Surrogate-model predictions for known or invented materials (not first-principles results):

Task: estimate the ML-r2SCAN result for Sm₃NiPt₂Sn₃ (space group C2/m).
Answer: K_0 105 GPa

Task: estimate the ML-r2SCAN result for Nb in the Ti matrix (T = 900 K).
Answer: ΔG_seg (bulk → GB) -0.25 eV

Task: estimate the ML-r2SCAN result for Ti₅Hg₂C₃ (space group R3̄m).
Answer: ΔH_f -0.76 eV atom⁻¹

Q: What does ML-r2SCAN+rVV10 give for a-TeO₂–SiO₂ (90 mol% TeO₂, 10 mol% SiO₂) (remark: a learned potential made the glass)?
A: The material density is 5.35 g/cm^3.

Task: estimate the ML-r2SCAN+rVV10 result for the Pt (110) [Fm3̄m]/LiBr (100) [Fm3̄m] interface (remark: this method failed a lab check).
Answer: interfacial work of separation 0.85 J/m^2

Task: estimate the ML-r2SCAN+rVV10 with HSE06 band edges result for monolayer BiOCl/HfN (100) (remark: this method failed a lab check).
Answer: electron barrier height -0.78 eV

Q: What does ML-r2SCAN+rVV10 give for a-(SnO₂)₀.₅₉₈(In₂O₃)₀.₁₄₉(MgO)₀.₂₅₃ (remark: a learned potential made the glass)?
A: The material density is 6.15 g/cm^3.

Task: estimate the ML-r2SCAN result for LiNi₂P₃O₁₀ (space group P2₁/m).
Answer: direction-averaged coefficient of linear thermal expansion (CLTE) at 300 K 9.9 ppm/K

Task: estimate the ML-r2SCAN+rVV10 with HSE06 band edges result for CoAl (110) on a rock salt-structured CaO (001) substrate.
Answer: electron barrier height 2.87 eV

Q: What does ML-r2SCAN give for Sb in dilute solid solution in Au?
A: The solution energy relative to the elemental solute is 0.60 eV.

Q: What does ML-r2SCAN with HSE06 band edges give for the HfNi₂Si₂/GaN (0001̄) contact (remark: this method failed a lab check)?
A: The electron barrier height is 0.23 eV.

Q: What does ML-r2SCAN with HSE06 band edges give for Y replacing Cu in CuNb₃O₈ (space group P2₁/c) (remark: further charges may be stable)?
A: The E(+/0) - E_VBM is 1.51 eV.

Task: estimate the ML-r2SCAN+D3 result for amorphous Ge13Si5Sb7S55Se20 (remark: a learned potential made the glass).
Answer: ΔE_f -0.19 eV atom⁻¹

Q: What does ML-r2SCAN+U give for Na₃Cu₂SbO₆ (space group C2/m)?
A: The electron effective mass m* is 11.1 m0.

Task: estimate the ML-HSE06 result for BiInO3 (space group R3c).
Answer: estimated VBM–CBM gap 4.28 eV

Q: What does ML-r2SCAN give for Ca₃CoPd (space group P6₃/mmc)?
A: The ΔH_f is -0.20 eV atom⁻¹.

Task: estimate the ML-r2SCAN+rVV10 result for CsScP₂Se₇ (space group C2) (temperature: 300).
Answer: direction-averaged phonon thermal conductivity of the isotopically pure crystal at 300 K from the Boltzmann transport equation with r2SCAN 0.46 W m⁻¹ K⁻¹

Task: estimate the ML-r2SCAN result for Pd₃IrTe₄ (space group P3̄m1).
Answer: ΔH_f -0.27 eV atom⁻¹

Q: What does ML-r2SCAN give for La₃Zr₆Al₁₁Zn₃In (space group Immm)?
A: The ω_p is 2.42 eV.

Task: estimate the ML-HSE06 result for S₆H₂ClLi₂N₉ (space group P1).
Answer: estimated VBM–CBM gap 3.87 eV

Q: What does ML-r2SCAN give for Sc₄Ti₃NbN₈ (space group R3̄m)?
A: The ΔH_f is -2.00 eV atom⁻¹.

Task: estimate the ML-r2SCAN+rVV10 result for Si/Se site exchange in Si₂H₂Se₃ (space group P6₁) (charge: 0).
Answer: close anti-site pair energy 3.77 eV

Task: estimate the ML-r2SCAN+rVV10 with HSE06 band edges result for Sb(0001) on HfSiO4(100) (zircon structure).
Answer: electron barrier height 2.67 eV

Q: What does ML-r2SCAN give for a (0001) slab of Ce₉O₂Sn₄ (space group P3̄c1)?
A: The γ_surf is 0.87 J/m^2.

Q: What does ML-HSE06+SOC give for Zn₀.₁₂₅Cd₀.₄₃₇₅Mg₀.₄₃₇₅S/GaAs, strained to Al₀.₃₇₅Ga₀.₆₂₅P (001) (remark: this method failed a lab check)?
A: The conduction band lineup (GaAs measured from Zn₀.₁₂₅Cd₀.₄₃₇₅Mg₀.₄₃₇₅S) is 0.28 eV.

Task: estimate the ML-r2SCAN+rVV10 result for K₃Nb₉SeO₂₀ (space group C2/m).
Answer: modulus of rigidity 44.8 GPa

Q: What does ML-r2SCAN give for Fe₅₅Co₁₇Y₆B₂₂ metallic glass (at.%) (remark: a learned potential made the glass)?
A: The material density is 7.11 g/cm^3.

Task: estimate the ML-r2SCAN result for LiCr₆Cu₄ (space group Pnnm).
Answer: K_0 98 GPa

Task: estimate the ML-r2SCAN result for MgO2 (space group Pnma).
Answer: ΔH_f -1.80 eV atom⁻¹

Task: estimate the ML-r2SCAN result for the (100) surface of Eu4Sb3VO12 (space group C2/m).
Answer: WF 3.48 eV

Q: What does ML-r2SCAN give for the (110) surface of Ga2SbAs (space group Pmn21)?
A: The ionization potential (IP) is 4.85 eV.

Q: What does ML-r2SCAN give for Sr₃EuHf₄O₆ (space group P3m1)?
A: The K_0 is 122 GPa.